Values estimated by a neural network for known or invented materials

Y$_5$Re$_2$SiO$_{14}$ (P-43n)
functional: ML-r2SCAN+U
hydrostatic bulk modulus: 167 GPa

mercury magnesium zinc sulfide (Hg$_2$MgZnS$_4$) (I-42m), In$_{Mg}$
functional: ML-r2SCAN with HSE06 band edges
remark: further charges may be stable
transition level below conduction band (+1/0): 0.01 eV

RbNp(AsO$_4$)$_2$ (Pmn2$_1$)
functional: ML-DFT (r2SCAN)
distance to the next valence band: 0.009 eV

Ba-Ga-Bi compound Ba$_7$Ga$_4$Bi$_9$ (P6$_3$/mcm)
functional: ML-r2SCAN+rVV10
states at Fermi level: 0.248 per eV per atom

Ca-Zn-Rh-In compound CaZnRhIn$_3$ (Pmma)
functional: ML-DFT (r2SCAN)
lowest plasma frequency: 3.52 eV

ZnGeAs$_2$O$_6$ (Cm)
functional: ML-DFT (r2SCAN)
Debye temperature: 301 K

cesium potassium calcium bromide (CsKCaBr$_4$) (P-6m2)
functional: ML-r2SCAN+rVV10
hole mass (in the ab plane): 3.4 m_e

Bi$_2$NCl$_3$ (Pbcn)
functional: ML-r2SCAN shifted to the HSE06 gap
birefringence at 589 nm: 0.156